ML estimates

crystalline Pd3Sr on top of a-HfO2 was studied in ML-DFT (r2SCAN) (remark: a learned potential made the glass), where its rigid work of separation equals 2.28 J/m^2.

WSn on top of a-SiO2 was studied in ML-DFT (r2SCAN) (remark: a learned potential made the glass), where its rigid work of separation equals 0.08 J/m^2.

Within ML-DFT (r2SCAN), crystalline Hf3MoC4 on top of a-Al2O3, interfacial oxygen 7 nm⁻² (remark: a learned potential made the glass) is found to have a rigid work of separation of 2.06 J/m^2.

Sr3Bi on top of a-Al2O3 was studied in ML-DFT (r2SCAN) (remark: a learned potential made the glass), where its rigid work of separation equals 2.31 J/m^2.

Y3Sc on amorphous HfO2 was studied in ML-DFT (r2SCAN) (remark: a learned potential made the glass), where its rigid work of separation equals 4.10 J/m^2.

Within ML-DFT (r2SCAN), AlCr on amorphous Al2O3 (remark: a learned potential made the glass) is found to have a rigid work of separation of 1.53 J/m^2.

Within ML-DFT (r2SCAN), Sr3Mo on top of a-HfO2, interfacial oxygen 2 nm⁻² (remark: a learned potential made the glass) is found to have a rigid work of separation of 2.82 J/m^2.

Ti3Zr on top of a-Al2O3, interfacial oxygen 7 nm⁻² was studied in ML-DFT (r2SCAN) (remark: a learned potential made the glass), where its rigid work of separation equals 2.47 J/m^2.

crystalline Mo3Ti on top of a-Al2O3 was studied in ML-DFT (r2SCAN) (remark: a learned potential made the glass), where its rigid work of separation equals 2.72 J/m^2.

crystalline Hf3MnN4 on amorphous Al2O3 with 7 O/nm² between them was studied in ML-DFT (r2SCAN) (remark: a learned potential made the glass), where its rigid work of separation equals 4.27 J/m^2.

WSi3 on top of a-ZrO2 was studied in ML-DFT (r2SCAN) (remark: a learned potential made the glass), where its rigid work of separation equals 1.78 J/m^2.

Within ML-DFT (r2SCAN), Rh3Sn on top of a-ZrO2, interfacial oxygen 7 nm⁻² (remark: a learned potential made the glass) is found to have a rigid work of separation of 2.44 J/m^2.

NiTc on top of a-HfO2 was studied in ML-DFT (r2SCAN) (remark: a learned potential made the glass), where its rigid work of separation equals 2.21 J/m^2.

Within ML-DFT (r2SCAN), Co3Mo on top of a-HfO2, interfacial oxygen 7 nm⁻² (remark: a learned potential made the glass) is found to have a rigid work of separation of 2.64 J/m^2.

Within ML-DFT (r2SCAN), crystalline Ir3Ta on top of a-ZrO2 (remark: a learned potential made the glass) is found to have a rigid work of separation of 3.43 J/m^2.

Ru3Cu on top of a-ZrO2 was studied in ML-DFT (r2SCAN) (remark: a learned potential made the glass), where its rigid work of separation equals 1.86 J/m^2.

crystalline AuNb on top of a-ZrO2, interfacial oxygen 2 nm⁻² was studied in ML-DFT (r2SCAN) (remark: a learned potential made the glass), where its rigid work of separation equals 3.33 J/m^2.

Within ML-DFT (r2SCAN), largely disordered Al on top of a-ZrO2 (remark: a learned potential made the glass) is found to have a rigid work of separation of 2.26 J/m^2.

Within ML-DFT (r2SCAN), crystalline Pt3Ni on amorphous HfO2 (remark: a learned potential made the glass) is found to have a rigid work of separation of 1.43 J/m^2.

Cr3W on top of a-HfSiO4 was studied in ML-DFT (r2SCAN) (remark: a learned potential made the glass), where its rigid work of separation equals 1.86 J/m^2.

InSr on top of a-HfO2 was studied in ML-DFT (r2SCAN) (remark: a learned potential made the glass), where its rigid work of separation equals 2.15 J/m^2.

Within ML-DFT (r2SCAN), Mo3Nb on top of a-ZrO2 (remark: a learned potential made the glass) is found to have a rigid work of separation of 3.01 J/m^2.

Cd3Ir on top of a-HfO2 was studied in ML-DFT (r2SCAN) (remark: a learned potential made the glass), where its rigid work of separation equals 0.76 J/m^2.

Pt3Pb on top of a-HfO2 was studied in ML-DFT (r2SCAN) (remark: a learned potential made the glass), where its rigid work of separation equals 0.79 J/m^2.

crystalline VN on top of a-ZrO2 was studied in ML-DFT (r2SCAN) (remark: a learned potential made the glass), where its rigid work of separation equals 1.98 J/m^2.

Cd3Ti on top of a-HfO2, interfacial oxygen 2 nm⁻² was studied in ML-DFT (r2SCAN) (remark: a learned potential made the glass), where its rigid work of separation equals 2.58 J/m^2.

Within ML-DFT (r2SCAN), Pt3Ca on top of a-HfO2 (remark: a learned potential made the glass) is found to have a rigid work of separation of 2.40 J/m^2.

Within ML-DFT (r2SCAN), ZrPd on top of a-ZrO2 (remark: a learned potential made the glass) is found to have a rigid work of separation of 3.50 J/m^2.

Within ML-DFT (r2SCAN), largely disordered ScBa on top of a-ZrO2 (remark: a learned potential made the glass) is found to have a rigid work of separation of 3.91 J/m^2.

Within ML-DFT (r2SCAN), Cd3Ti on top of a-ZrO2 (remark: a learned potential made the glass) is found to have a rigid work of separation of 1.64 J/m^2.

Within ML-DFT (r2SCAN), crystalline TaNbC2 on top of a-ZrO2 (remark: a learned potential made the glass) is found to have a rigid work of separation of 1.93 J/m^2.

Within ML-DFT (r2SCAN), CaZr on top of a-ZrO2, interfacial oxygen 4.5 nm⁻² (remark: a learned potential made the glass) is found to have a rigid work of separation of 3.77 J/m^2.